Machine-learning estimates, not calculations

surrogate r2SCAN+rVV10 predicts that a film of orthorhombic Pd₃B(001) on orthorhombic AlGaN₂(100) [wurtzite (11-20)] (remark: this method failed a lab check: work of separation) has a separation work of 2.35 J/m^2.
surrogate r2SCAN+rVV10 predicts that a film of pyrite CuS₂(100) on face-centered cubic Ni(110) has a separation work of 2.8 J/m^2.
surrogate r2SCAN+rVV10 gives a film of cubic Nb₃Sn(100) on hexagonal Mg(101̄0) a separation work of 2.33 J/m^2.
surrogate r2SCAN+rVV10 gives R-3m Bi(0001) on Pnma TlF3(101) (remark: this method failed a lab check: work of separation) a separation work of 1.27 J/m^2.
surrogate r2SCAN+rVV10 gives a film of tetragonal Nb₄O₅(101) on B35 CoSn(101̄0) a separation work of 2.3 J/m^2.
surrogate r2SCAN+rVV10 predicts that I4/mmm MoSi2(101) on Fm-3m Pb(111) has a separation work of 1.63 J/m^2.
surrogate r2SCAN+rVV10 predicts that Cmcm NbB(001) on P63/mmc CrSb(0001) has a separation work of 3.18 J/m^2.
surrogate r2SCAN+rVV10 predicts that a film of antifluorite Rh₂P(110) on tetragonal CuInS₂(110) (remark: this method failed a lab check: work of separation) has a separation work of 1.79 J/m^2.
surrogate r2SCAN+rVV10 gives a film of rhombohedral Ca₂AsI(0001) on chalcopyrite AgAlTe₂(101) a separation work of 0.2 J/m^2.
surrogate r2SCAN+rVV10 gives a film of hexagonal YB₂(101̄1) on MAX-phase Zr₂InN(0001) a separation work of 3.16 J/m^2.
surrogate r2SCAN+rVV10 predicts that a film of cubic LaSn₃(100) on cubic ThN(100) has a separation work of 1.74 J/m^2.
surrogate r2SCAN+rVV10 predicts that Fm-3m Ni(100) on I4/mmm NbGa3(112) has a separation work of 3.92 J/m^2.
surrogate r2SCAN+rVV10 gives a film of hexagonal Ho(101̄0) on hexagonal Zr(101̄1) a separation work of 2.85 J/m^2.
surrogate r2SCAN+rVV10 gives a film of face-centered cubic Pt(111) on tetragonal CuAlS₂(101) (remark: this method failed a lab check: work of separation) a separation work of 1.76 J/m^2.
surrogate r2SCAN+rVV10 predicts that P-3m1 Ag2F(01-11) on P63/mmc NbSe2(0001) has a separation work of 0.78 J/m^2.
surrogate r2SCAN+rVV10 gives a film of hexagonal TaB₂(101̄1) on B2 ThTe(110) a separation work of 2.12 J/m^2.
surrogate r2SCAN+rVV10 predicts that a film of monoclinic Cu₆Sn₅(001) on tetragonal CuGaS₂(110) (remark: this method failed a lab check: work of separation) has a separation work of 1.12 J/m^2.
surrogate r2SCAN+rVV10 predicts that a film of cubic Ir(111) on orthorhombic BaCl₂(100) (remark: this method failed a lab check: work of separation) has a separation work of 0.74 J/m^2.
surrogate r2SCAN+rVV10 gives a film of hexagonal YGa₂(101̄1) on pyrite CuS₂(110) a separation work of 2.48 J/m^2.
surrogate r2SCAN+rVV10 gives a film of tetragonal Hf₃Ge₂(100) on MoSi2-type OsAl₂(001) (remark: this method failed a lab check: work of separation) a separation work of 3.15 J/m^2.
surrogate r2SCAN+rVV10 gives a film of Cr(110) on CaCO₃(101̄4) (calcite type) (remark: this method failed a lab check: a work of adhesion's change between two substrates) an ideal work of separation (W_sep) of 1.06 J/m^2.
surrogate r2SCAN+rVV10 gives a film of CrB-type NiB(111) on tetragonal Mo₂N(001) a separation work of 3.36 J/m^2.
surrogate r2SCAN+rVV10 predicts that I4/mcm Ta2Ni(110) on R-3m RbPrSe2(10-11) (remark: this method failed a lab check: work of separation) has a separation work of 1.45 J/m^2.
surrogate r2SCAN+rVV10 gives a film of Ba(110) on ZrO₂(1̄11) (baddeleyite structure) (remark: this method failed a lab check: a work of adhesion's change between two substrates) an ideal work of separation (W_sep) of 0.97 J/m^2.